Estimated by a model fitted to DFT

{"formula": "cuprite Cu2O", "case": "C_O-F_i complex", "xc": "ML-estimated HSE06", "binding energy (positive if they attract) (C_O(0) + F_i(+1) → C_O–F_i(+1)) [eV]": 1.85}
{"formula": "α-Al2O3", "case": "substitutional Ti on the Al site adjacent to the C interstitial", "xc": "surrogate HSE06", "complex binding energy, Ti_Al(0) + C_i(0) → Ti_Al–C_i(0) [eV]": 1.19}